Surrogate-model predictions

ML-estimated HSE06 predicts that the As_B-Hf_B complex in bulk hexagonal BN has a binding energy (positive if they attract) (As_B(0) + Hf_B(+1) → As_B–Hf_B(+1)) of 0.69 eV.
ML-estimated HSE06 gives the Ge monovacancy adjacent to an interstitial Fe atom in germanium a binding energy (attraction positive) for v_Ge(-2) + Fe_i(+1) → v_Ge–Fe_i(-1) of 1.79 eV.
ML-HSE06 gives C on Ti's site next to a vacancy of Ti in antiferrodistortive SrTiO3 a binding energy, neutral complex from neutral partners of 0.56 eV.
estimated HSE06 gives aluminum replacing a zirconium atom paired with substitutional sulfur on the oxygen sublattice in monoclinic ZrO2 (P21/c) a charge-conserving binding energy for Al_Zr(+1) + S_O(+6) → Al_Zr–S_O(+7) of 3.16 eV.
estimated HSE06 gives the 1NN complex of the B_Si substitutional defect with one Ca atom in place of a host Si atom in alpha-quartz SiO2 (P3221) a binding energy of the pair in charge state +2 of 1.96 eV.
ML-predicted HSE06 predicts that substitutional Nb on the Ti site next to interstitial Mn in anatase TiO2 has a binding energy with pair and constituents neutral of 0.03 eV.
ML-predicted HSE06 predicts that one Sc atom in place of a host Zn atom paired with substitutional In on the Zn site at nearest-neighbour distance in zinc-blende ZnSe has a binding energy (positive if they attract) (In_Zn(+1) + Sc_Zn(+1) + 2 e⁻ → In_Zn–Sc_Zn(0)) of -0.24 eV.
estimated HSE06 predicts that the Pd_Si-Sb_Si pair in silicon has a binding energy, neutral complex from neutral partners of 0.85 eV.
surrogate HSE06 predicts that an interstitial Li atom as a nearest neighbour of one Sr atom in place of a host Sn atom in rutile SnO2 has a complex binding energy, Sr_Sn(-2) + Li_i(+1) → Sr_Sn–Li_i(-1) of 1.15 eV.
surrogate HSE06 gives a nearest-neighbor pair of Re in place of one Ga atom and substitutional P on the N sublattice in wurtzite GaN a binding energy for P_N(0) + Re_Ga(-1) → P_N–Re_Ga(-1) of 0.52 eV.
ML-HSE06 gives the Fe_Al-H_i pair in θ-Al2O3 a binding energy for all-neutral constituents of 2.72 eV.
ML-HSE06 gives a complex of Sn in place of one Hf atom and Y in place of one Hf atom in HfO2 (Pca21) a binding energy (positive if they attract) (Sn_Hf(0) + Y_Hf(+1) → Sn_Hf–Y_Hf(+1)) of 0.2 eV.